Surrogate-model predictions

Within ML-HSE, a Li_i-Te_O pair in monoclinic Ga2O3 (remark: shallow levels aren't counted) is found to have a transition level above valence band (+5/+3) of 0.61 eV.

Within ML-predicted HSE, a Ti_Zr-N_O pair in HfO4Zr in Pc, monoclinic (ordered alloy phase) (remark: shallow levels aren't counted) is found to have a transition level above valence band (+5/+3) of 1.21 eV.

An In_Zr-Be_Zr pair in baddeleyite (O2Zr) was studied in ML-estimated HSE (remark: shallow levels aren't counted), where its transition level above valence band (-1/-3) equals 1.83 eV.

A V_Ce-V_Ce pair in fluorite CeO2 was studied in ML-estimated HSE (remark: shallow levels aren't counted), where its transition level above valence band (-3/-4) equals 1.7 eV.

A Nb_Hf-F_O pair in monoclinic HfO2 in P21/c, monoclinic was studied in ML-estimated HSE (remark: shallow levels aren't counted), where its transition level above valence band (0/-2) equals 5.67 eV.

A Pd_Si-C_Si pair in 4H-CSi was studied in ML-estimated HSE (remark: shallow levels aren't counted), where its transition level above valence band (0/-1) equals 1.21 eV.

A Li_i-Sn_In pair in ZB InP was studied in ML-HSE (remark: shallow levels aren't counted), where its transition level above valence band (+2/0) equals 1.32 eV.

A Li_i-Li_Al pair in w-AlN was studied in estimated HSE (remark: shallow levels aren't counted), where its transition level above valence band (+1/0) equals 0.58 eV.

A vacancy of B next to interstitial Cr in cubic BAs in F-43m was studied in ML-HSE (remark: shallow levels aren't counted), where its transition level above valence band (+1/0) equals 0.1 eV.

Within ML-predicted HSE, a Te_O-In_Be pair in wurtzite BeO in P63mc, hexagonal (remark: shallow levels aren't counted) is found to have a transition level above valence band (+1/-1) of 6.95 eV.

Within ML-estimated HSE, a Li_Al-C_Al pair in α-Al2O3 (remark: shallow levels aren't counted) is found to have a transition level above valence band (+1/0) of 1.21 eV.

A Ga_i-V_N pair in hexagonal GaN was studied in surrogate HSE (remark: shallow levels aren't counted), where its transition level above valence band (0/-1) equals 3.17 eV.